Predictions of a model fitted to DFT for real and hypothetical materials:

monoclinic Sc$_4$NBr$_3$Cl$_2$(100) surface (C2/m, no. 12) by ML-RPBE => H adsorption energy (RPBE) -0.07 eV
monoclinic Ni$_3$AgSi$_4$ (P2$_1$/m, no. 11), (Ni_Ag + Ag_Ni) defect complex, charge: 0 by ML-DFT-r2SCAN => formation energy of a close antisite pair 0.38 eV
MgO/MgSe0.5Te0.5 on Cd0.375Zn0.625Se(001) by ML-HSE06 + SOC (remark: this method failed a lab check) => ΔE$_c$ (MgSe$_{0.5}$Te$_{0.5}$ relative to MgO) -0.19 eV
tetragonal IrAg$_3$ (I4/mmm, no. 139) by ML-DFT-r2SCAN => enthalpy of formation 0.24 eV per atom
amorphous Bi$_2$O$_3$–SnO$_2$–Al$_2$O$_3$ (60.7 mol% Bi$_2$O$_3$, 29.1 mol% SnO$_2$, 10.3 mol% Al$_2$O$_3$) by ML-r2SCAN+rVV10 (remark: a learned potential made the glass) => Young modulus 56 GPa
orthorhombic BaTeO$_4$(001) surface (Pbcn, no. 60), from the bulk band edges by ML-DFT-HSE06 => IP 6.83 eV
tetragonal AgCa$_2$AlTe$_4$ (I$\bar{4}$2m, no. 121), Be atom occupying an Al lattice site by an ML model of the study of a defect (r2SCAN+rVV10, against HSE06's band edges) (remark: further charges may be stable) => defect formation energy E$_f$ (E$_F$ at midgap, most favorable chemical potentials) 0.27 eV
amorphous GeO$_2$–ZnO–SiO$_2$ (87 mol% GeO$_2$, 9 mol% ZnO, 4 mol% SiO$_2$) by ML-r2SCAN with HSE06's shift (remark: a learned potential made the glass; this method failed a lab check) => predicted band gap energy by the Tauc method 4.57 eV
amorphous Si$_{33}$B$_{13}$C$_{45}$F$_9$ (at.%, mass density 2.018 g cm⁻³) by ML-r2SCAN+rVV10 (remark: a learned potential made the glass) => formation energy E$_f$ 0.06 eV per atom
Mo(110) on an orthorhombic perovskite-structured LaInO$_3$(010) substrate by ML-r2SCAN+rVV10 (remark: this method failed a lab check) => separation work 3.09 J m-2
amorphous Zr61Si39 oxynitride with 21% N by ML-r2SCAN with HSE06's shift (remark: a learned potential made the glass; this method failed a lab check) => predicted band gap energy by the Tauc method 4.00 eV
monoclinic Cu$_2$MgTiO$_4$ (C2/m, no. 12) by ML-r2SCAN+U+rVV10 => predicted band gap 1.37 eV
BaTiO$_3$/LaAlO$_3$ interface on SrTiO$_3$(001) by an ML model of a dielectric-dependent hybrid + SOC (remark: this method failed a lab check) => ΔE$_v$ (BaTiO$_3$ relative to LaAlO$_3$) 0.26 eV
OsCoIn2 (P4/mmm) by ML-DFT-r2SCAN => shear modulus G 73 GPa
rhombohedral MgFeCH (R$\bar{3}$m, no. 166) by ML-DFT-HSE06 => enthalpy of formation 0.03 eV per atom
rhombohedral CdAl$_4$Sb$_4$Se (R3m, no. 160), neutral Al monovacancy, Al-rich by ML-r2SCAN+rVV10 => defect formation energy 2.97 eV